Surrogate-model predictions

{"compound": "silicon", "system": "Ge-on-Si substitution immediately neighbouring the Cl_i defect", "method": "ML-HSE06", "binding energy associated with Ge_Si(0) + Cl_i(0) → Ge_Si–Cl_i(0) [eV]": -0.05}
{"compound": "4H-SiC", "system": "substitutional In impurity at the C site adjacent to a substitutional vanadium impurity at the C site", "method": "ML-estimated HSE06", "remark": "shallow levels aren't counted", "transition level above valence band (+2/+1) [eV]": 0.79}
{"compound": "ZnO", "space_group": "P63mc", "system": "In atom at an interstitial site, q = +1, wurtzite", "method": "estimated HSE06", "migration barrier [eV]": 0.92}
{"compound": "β-Ga2O3", "system": "B on Ga's site next to Zr on Ga's site", "method": "estimated HSE06", "remark": "shallow levels aren't counted", "ε(+2/+1) referenced to the valence band edge [eV]": 0.29}
{"compound": "bixbyite In2O3", "system": "single P atom replacing O directly beside an interstitial N atom", "method": "ML-HSE06", "fixed-charge binding energy for P_O(+3) + N_i(+2) → P_O–N_i(+5) [eV]": 0.76}
{"compound": "α-Al2O3", "system": "Be_Al-Si_Al complex", "method": "ML-predicted HSE06", "remark": "shallow levels aren't counted", "location of ε(+2/+1) above the valence band edge [eV]": 0.5}
{"compound": "zinc-blende SiGe", "space_group": "F-43m", "system": "complex of an extra Li atom between lattice sites and interstitial F at nearest-neighbour separation, an ordered alloy", "method": "estimated HSE06", "charge-neutral pair binding energy [eV]": 1.69}
{"compound": "InGaZnO4", "space_group": "P2/m", "system": "complex of a Ga atom occupying a Zn site and substitutional W on the Zn sublattice, an ordered alloy", "method": "ML-HSE06", "remark": "shallow levels aren't counted", "+3/+2 thermodynamic level (from VBM) [eV]": 2.39}
{"compound": "2H-WSe2", "space_group": "P63/mmc", "system": "Cd at a site normally held by W and the P_Se substitutional defect on neighbouring sites", "method": "ML-estimated HSE06", "binding energy (positive if they attract) (Cd_W(-1) + P_Se(-1) → Cd_W–P_Se(-2)) [eV]": -0.18}
{"compound": "α-quartz SiO2", "space_group": "P3221", "system": "Nb at a site normally held by Si as a nearest neighbour of N on the O sublattice", "method": "estimated HSE06", "binding energy (Fermi level at the conduction band's bottom) [eV]": -0.7}
{"compound": "ceria (CeO2)", "space_group": "Fm-3m", "system": "Ca on Ce's site next to interstitial Co", "method": "ML-predicted HSE06", "remark": "shallow levels aren't counted", "thermodynamic charge transition level (+3/+2) from the valence band [eV]": 0.49}
{"compound": "wurtzite GaN", "space_group": "P63mc", "system": "Y on the Ga site beside C substituting for Ga", "method": "surrogate HSE06", "neutral binding energy [eV]": 0.75}